formula & symmetry & method & E_form [eV atom⁻¹] \\
\hline
BaGa(BO3)F2 & I-4 & ML-DFT (r2SCAN) & -3.01 \\